Formula; Space group; Method; Result
Zr2Ti3Sn4; P21/c; ML-DFT-r2SCAN; DOS at EF 0.643 per eV per atom
orthorhombic HfZrSiC; No. 19; ML-DFT-r2SCAN; absorptive part of the interband relative permittivity at 1.5 eV 20.4
LiBaBeS3; C2/c; ML-DFT-r2SCAN; electron effective mass for density of states calculations 1.32 m_0
MnVCrSeO10; P4/n; ML-r2SCAN+U+rVV10; hole density-of-states effective mass 9.7 m_0